Surrogate-model predictions

Within ML-estimated r²SCAN+rVV10, Fm-3m Au(100) on Pm-3m HfIr3(111) is found to have a work of separation of 3.4 J m-2.
Within ML-estimated r²SCAN+rVV10, Fm-3m ScS(100) on Fm-3m Rb2O(100) (remark: this method failed a lab check: work of separation) is found to have a work of separation of 0.2 J m-2.
Cu15Si4(100)/ScNi2(100) was studied in ML-estimated r²SCAN+rVV10, where its work of separation equals 3.7 J m-2.
Within ML-estimated r²SCAN+rVV10, NbPd3(112)/LaRh2(110) is found to have a work of separation of 3.4 J m-2.
V3B2(201)/gallium arsenide (100) was studied in ML-estimated r²SCAN+rVV10 (remark: this method failed a lab check: work of separation), where its work of separation equals 2.7 J m-2.
Fm-3m TiN(100) on P4/mmm MnPt(110) was studied in ML-estimated r²SCAN+rVV10, where its work of separation equals 1.9 J m-2.
Within ML-estimated r²SCAN+rVV10, ZrNi3(10-10)/holmium(0001) is found to have a work of separation of 3.8 J m-2.
Within ML-estimated r²SCAN+rVV10, copper(001) on top of Zr-terminated calcium zirconate (010) (orthorhombic perovskite structure) (remark: this method failed a lab check: a work of adhesion's change between two substrates) is found to have a work of separation of 1.3 J m-2.
ruthenium aluminide (110)/rhombohedral alumina(01-12) was studied in ML-estimated r²SCAN+rVV10 (remark: this method failed a lab check: work of separation), where its work of separation equals 1.5 J m-2.
Within ML-estimated r²SCAN+rVV10, Ta5N6(0001)/potassium sulfide (111) (remark: this method failed a lab check: work of separation) is found to have a work of separation of 2 J m-2.
Within ML-estimated r²SCAN+rVV10, I4/mcm Pt3Ge(101) on P63/mmc Sc2O2S(0001) (remark: this method failed a lab check: work of separation) is found to have a work of separation of 0.9 J m-2.
niobium-tin(111)/ceria(111) was studied in ML-estimated r²SCAN+rVV10 (remark: this method failed a lab check: work of separation), where its work of separation equals 2.3 J m-2.
titanium aluminide (001)/potassium tetrachloropalladate(II) (001) was studied in ML-estimated r²SCAN+rVV10 (remark: this method failed a lab check: work of separation), where its work of separation equals 0.3 J m-2.
scandium nitride (100)/tin dioxide (100) was studied in ML-estimated r²SCAN+rVV10, where its work of separation equals 1.6 J m-2.
calcium(110)/magnesium orthogermanate (110) was studied in ML-estimated r²SCAN+rVV10 (remark: this method failed a lab check: work of separation), where its work of separation equals 2.9 J m-2.
Within ML-estimated r²SCAN+rVV10, CdZnTe2(112) [zincblende (110)]/zinc orthostannate (100) [spinel (110)] is found to have a work of separation of 1 J m-2.